Approximate values from a learned model (not simulated directly):

ML-r2SCAN with HSE06's shift gives Ga$_{2}$O$_{3}$–SiO$_{2}$–WO$_{3}$–In$_{2}$O$_{3}$ glass (28.2 mol% Ga$_{2}$O$_{3}$, 41.6 mol% SiO$_{2}$, 24.2 mol% WO$_{3}$, 6 mol% In$_{2}$O$_{3}$) (remark: a learned potential made the glass; this method failed a lab check) an estimated Tauc-plot optical bandgap of 4.4 eV.

ML-r2SCAN and r2SCAN+rVV10 gives rhombohedral BaGe$_{2}$Te$_{3}$ [#167] an ion-clamped dielectric constant of 14.

ML-DFT (r2SCAN) gives Ta as a dilute alloying solute in cubic Ba [#229] a heat of solution with respect to the pure elemental solute of 2.1 eV.

ML-r2SCAN with HSE06's shift gives amorphous Ta63La16S12Al9 oxynitride with 45% N (remark: a learned potential made the glass; this method failed a lab check) an estimated Tauc-plot optical bandgap of 3.4 eV.

ML-RPBE gives the (0001) surface of Sc3SeS2 [P-3m1] a RPBE-calculated hydrogen adsorption energy ΔE_H* of -0.7 eV.

ML-HSE06+SOC predicts that AlAs0.0625P0.9375/AlAs0.125P0.4375Sb0.4375 on GaAs(001) (remark: this method failed a lab check) has a conduction band lineup (AlAs$_{0.125}$P$_{0.4375}$Sb$_{0.4375}$ measured from AlAs$_{0.0625}$P$_{0.9375}$) of 0.3 eV.

ML-r2SCAN+rVV10 gives triclinic Ga$_{2}$VRb$_{3}$S$_{2}$Br$_{4}$O$_{3}$ [#2] an estimated band gap E$_{g}$ of 2.2 eV.

ML-r2SCAN+rVV10 gives Ga$_{0.65}$Ta$_{0.31}$Mg$_{0.04}$O$_{0.97}$N$_{0.55}$ glass (remark: a learned potential made the glass) a tensile modulus of 120 GPa.

an ML model of a learned potential predicts that Se$_{85}$As$_{8}$Te$_{7}$ glass has a density ρ of 4.2 g/cm³.

ML-r2SCAN+rVV10 with HSE06 band edges gives 1L GeSe supported on ZrTe$_{2}$ (remark: this method failed a lab check) a Schottky barrier height for electrons of 1.6 eV.

ML-DFT (r2SCAN) gives NZP-type KHf$_{2}$P$_{3}$O$_{12}$ an optical dielectric constant calculated with r2SCAN of 2.7.

ML-RPBE gives the rhombohedral Co$_{3}$S$_{8}$(10$\bar{1}$1) surface [#148] a RPBE-calculated oxygen adsorption energy ΔE_O* of 1.5 eV.

ML-DFT (r2SCAN) gives amorphous Al51Ga35La14 oxide (remark: a learned potential made the glass) a formation energy of -2.9 eV/atom.

ML-hybrid DFT (HSE06) predicts that trigonal Ca$_{2}$BaO$_{3}$ [#164] has an ion-clamped dielectric constant of 3.5.

ML-r2SCAN+rVV10 with HSE06 band edges gives P63/mmc Ti(10-10) on R-3 CrCl3(0001) (remark: this method failed a lab check) a Schottky barrier height for electrons of 0.9 eV.

ML-r2SCAN+U+rVV10 predicts that the (012) surface of NbV2O6 [Pca21] has a valence band maximum below the vacuum level of 5.6 eV.

ML-DFT (r2SCAN) gives the monoclinic VUFrO$_{6}$(100) surface [#14] a valence band maximum below the vacuum level of 5.5 eV.

ML-DFT (r2SCAN) predicts that orthorhombic CdTbFrSe$_{3}$ [#63] has a direction-averaged phonon thermal conductivity of the isotopically pure crystal at 300 K from the Boltzmann transport equation with r2SCAN of 1.0 W m-1 K-1.

ML-DFT (r2SCAN) gives Si$_{0.63}$Al$_{0.28}$La$_{0.09}$O$_{1.34}$N$_{0.31}$ glass (remark: a learned potential made the glass) an estimated band gap E$_{g}$ including band-tail states of 3.5 eV.

ML-DFT (r2SCAN) predicts that MgCaOTe [P4/nmm] has an E$_{f}$ of -2.2 eV/atom.

ML-DFT (PBEsol) predicts that monoclinic Al$_{2}$Au$_{6}$Ge [#12] has an E$_{f}$ of -0.2 eV/atom.

ML-r2SCAN+rVV10 gives Fm-3m NiO(100) on P-3m1 CaMg2N2(10-11), fit 3 (remark: this method failed a lab check) an ideal work of separation (W$_{sep}$) of 1.4 J m⁻².

ML-r2SCAN+rVV10 predicts that monolayer GaS on ZrSiSe has a rigid work of separation of 0.2 J m⁻².

ML-DFT (r2SCAN) predicts that monoclinic BeMn$_{8}$As$_{4}$P$_{3}$ [#6] has an E$_{f}$ of -0.4 eV/atom.